* BN(110) [F$\bar{4}$3m] on top of Ga$_4$GeO$_8$(001) [C2/m]: ML-r2SCAN+rVV10 with HSE06 band edges barrier height for holes going from BN to Ga$_4$GeO$_8$ 1.4 eV
* BaMg$_2$P$_2$(0001) [P$\bar{3}$m1] on top of GaAs(110) [F$\bar{4}$3m]: ML-r2SCAN+rVV10 with HSE06 band edges barrier height for holes going from BaMg$_2$P$_2$ to GaAs -0.6 eV
* KN$_3$(001) [I4/mcm] on top of Ba$_3$V$_2$O$_8$(01$\bar{1}$2) [R$\bar{3}$m]: ML-r2SCAN+rVV10 with HSE06 band edges barrier height for holes going from KN$_3$ to Ba$_3$V$_2$O$_8$ 1.0 eV
* BiGaO$_3$(001) [Pcca] on top of BiOBr(001) [P4/nmm]: ML-r2SCAN+rVV10 with HSE06 band edges barrier height for holes going from BiGaO$_3$ to BiOBr 0.8 eV
* 4H SiC(0001)B on top of MnF$_2$(100) [P4$_2$/mnm], fit 2: ML-r2SCAN+rVV10 with HSE06 band edges barrier height for holes going from SiC to MnF$_2$ 0.8 eV
* Fm-3m K2Pt(110) on P63/mmc MoTe2(0001): ML-r2SCAN+rVV10 with HSE06 band edges barrier height for holes going from K$_2$Pt to MoTe$_2$ 0.3 eV
* Zn$_3$P$_2$(101) [P4$_2$/nmc] on top of Cu$_2$HgSiS$_4$(010) [Pmn2$_1$]: ML-r2SCAN+rVV10 with HSE06 band edges barrier height for holes going from Zn$_3$P$_2$ to Cu$_2$HgSiS$_4$ 1.0 eV
* MgBe$_2$N$_2$(0001) [P$\bar{3}$m1] on top of BN(0001) [P6$_3$/mmc]: ML-r2SCAN+rVV10 with HSE06 band edges barrier height for holes going from MgBe$_2$N$_2$ to BN 1.6 eV
* Si$_3$N$_4$(0001) [P6$_3$/m] on top of CdS(11$\bar{2}$0) [P6$_3$mc]: ML-r2SCAN+rVV10 with HSE06 band edges barrier height for holes going from Si$_3$N$_4$ to CdS 0.2 eV
* ZnPdF$_6$(01$\bar{1}$2) [R$\bar{3}$] on top of TlF(100) [Pbcm]: ML-r2SCAN+rVV10 with HSE06 band edges barrier height for holes going from ZnPdF$_6$ to TlF -3.1 eV
* PdSe$_2$(001) [Pbca] on top of Bi$_2$Se$_3$(0001) [R$\bar{3}$m]: ML-r2SCAN+rVV10 with HSE06 band edges barrier height for holes going from PdSe$_2$ to Bi$_2$Se$_3$ 0.7 eV
* LaOF(100) [P4/nmm] on top of GdInO$_3$(11$\bar{2}$0) [P6$_3$cm]: ML-r2SCAN+rVV10 with HSE06 band edges (remark: 4f levels left out) barrier height for holes going from LaOF to GdInO$_3$ -0.1 eV
* Bi$_2$O$_3$(11$\bar{1}$) [P2$_1$/c] on top of MgI$_2$(0001) [P$\bar{3}$m1]: ML-r2SCAN+rVV10 with HSE06 band edges barrier height for holes going from Bi$_2$O$_3$ to MgI$_2$ 1.1 eV
* Cu$_2$SiSe$_3$(010) [Cc] on top of LiC(101) [Immm]: ML-r2SCAN+rVV10 with HSE06 band edges barrier height for holes going from Cu$_2$SiSe$_3$ to LiC 2.8 eV
* CaTiO$_3$(010) [Pnma] on top of Si(100) [Fd$\bar{3}$m]: ML-r2SCAN+rVV10 with HSE06 band edges barrier height for holes going from CaTiO$_3$ to Si -3.0 eV
* LiZnN(110) [F$\bar{4}$3m] on top of Pb$_3$O$_4$(100) [Pbam]: ML-r2SCAN+rVV10 with HSE06 band edges barrier height for holes going from LiZnN to Pb$_3$O$_4$ 1.1 eV
* LiZnP(110) [F$\bar{4}$3m] on top of ScNiBi(110) [F$\bar{4}$3m]: ML-r2SCAN+rVV10 with HSE06 band edges barrier height for holes going from LiZnP to ScNiBi -1.1 eV
* Zr$_3$GeO$_8$(001) [I$\bar{4}$2m] on top of Ca$_2$Ge(001) [Pnma]: ML-r2SCAN+rVV10 with HSE06 band edges barrier height for holes going from Zr$_3$GeO$_8$ to Ca$_2$Ge -4.6 eV
* LaSF(101) [P4/nmm] on top of Al$_2$O$_3$(100) [C2/m]: ML-r2SCAN+rVV10 with HSE06 band edges barrier height for holes going from LaSF to Al$_2$O$_3$ 1.2 eV
* P3121 GeO2(10-10) on P2/c YNbO4(010): ML-r2SCAN+rVV10 with HSE06 band edges barrier height for holes going from GeO$_2$ to YNbO$_4$ -0.5 eV
* Sr$_4$As$_2$O(001) [I4/mmm] on top of HgCdTe$_2$(100) [P$\bar{4}$m2] [zincblende (110)]: ML-r2SCAN+rVV10 with HSE06 band edges barrier height for holes going from Sr$_4$As$_2$O to HgCdTe$_2$ 0.0 eV
* PbF$_2$(111) [Fm$\bar{3}$m] on top of SrMoO$_4$(101) [I4$_1$/a]: ML-r2SCAN+rVV10 with HSE06 band edges barrier height for holes going from PbF$_2$ to SrMoO$_4$ 0.0 eV
* SiO$_2$(01$\bar{1}$1) [P3$_2$21] on top of SnSe(010) [Cmcm]: ML-r2SCAN+rVV10 with HSE06 band edges barrier height for holes going from SiO$_2$ to SnSe -4.2 eV
* BaAu$_2$O$_4$(100) [I4$_1$/a] on top of ZrO$_2$(111) [Fm$\bar{3}$m]: ML-r2SCAN+rVV10 with HSE06 band edges barrier height for holes going from BaAu$_2$O$_4$ to ZrO$_2$ 0.7 eV